{"formula": "Pt2CrTiO6", "sg": "Pm", "xc": "ML-r2SCAN+U", "phonon free energy at 600 K [meV/atom]": -35}
{"formula": "Nb3As2Te2", "sg": "R3m, #160", "xc": "ML-r2SCAN+rVV10", "phonon free energy at 600 K [meV/atom]": -154}
{"formula": "UF2Cl2", "sg": "C2/m", "xc": "ML-r2SCAN+rVV10", "phonon free energy at 600 K [meV/atom]": -145}
{"formula": "GeFeSe4", "sg": "P21/c, #14", "xc": "ML-r2SCAN", "phonon free energy at 600 K [meV/atom]": -149}
{"formula": "La2O2Se", "sg": "P63/mmc, #194", "xc": "ML-r2SCAN", "phonon free energy at 600 K [meV/atom]": -125}
{"formula": "Sc2Ca3Si2", "sg": "Immm, #71", "xc": "ML-r2SCAN", "phonon free energy at 600 K [meV/atom]": -145}
{"formula": "TaNb2Se4S2", "sg": "Cm", "xc": "ML-r2SCAN+rVV10", "phonon free energy at 600 K [meV/atom]": -135}
{"formula": "NaZn3N4O12", "sg": "C2, #5", "xc": "ML-r2SCAN", "phonon free energy at 600 K [meV/atom]": -31}